Estimated by a model fitted to DFT

{"compound": "baddeleyite (ZrO2)", "system": "P substituting for Zr paired with Si replacing a Zr atom", "method": "surrogate HSE06", "binding energy (positive if they attract) (P_Zr(+2) + Si_Zr(+1) → P_Zr–Si_Zr(+3)) [eV]": 0.62}